Estimates only: a machine-learned model predicted what each named method would give, and no value below is a calculation or measurement. Some random noise has been added.

This section concerns Si on O's site next to interstitial N in ceria (CeO2) (Fm-3m), whose binding energy (positive if they attract) (between neutral defects) in ML-HSE is about 2.4 eV.
ML-r²SCAN puts the film-substrate work of separation (including relaxation, with the impurity remaining on the surface where it is more stable) for TiN(001)/rock salt-structured TaN(110) with Cr at a dose of 1.4e15 cm^-2 between film and substrate (remark: not checked against measurements) at 2.62 J m⁻².
Here the dopant segregation energy (best interface site relative to the semiconductor interior, negative if the interface is preferred) for one S atom in place of a host Si atom at the interface that Si(100) forms with ZrNi2Si2 (remark: an idealized interface) is given by ML-r²SCAN as -2.6 eV.
The ML-HSE functional places the binding energy (positive = bound) for neutral pair from neutral constituents for a vacancy of N next to Cl on O's site in Si2N2O (Cmc21) at 3.9 eV.
ML-r²SCAN predicts the interface segregation energy for a single Sn atom replacing Si at the Ta5Si3/Si(111) interface (remark: an idealized interface) to be -0.2 eV.
Within ML-HSE, the binding energy (positive if they attract) (between neutral defects) for the Scᵢ–Ptᵢ center in ZnSe (zinc selenide) comes to about 1.6 eV.
The ML-r²SCAN number for the solute segregation energy (energy with the dopant at its preferred interface site less that with it in the semiconductor) of Pt2Ge (Fe2P type) on Si(111) with F at an interstitial site at the interface (remark: an idealized interface) is -0.3 eV.
The table lists the ML-r2SCAN+rVV10 work of separation (relaxed, with the impurity staying on whichever surface gives the lower energy) for NiAl(110) on K-terminated KMgF3(001) with C impurities at 5.3e14 cm⁻² where the two meet (remark: this method failed a lab check: a work of adhesion's change between two substrates) as about 0.48 J m⁻².
Note that the ML-r²SCAN segregation energy (best interface site versus semiconductor bulk, negative values favour pile-up) for O at an interstitial site sitting between the YRh2 (relaxed from COD 1537870) film and the Si(100) surface (remark: an idealized interface) is about -1.0 eV.
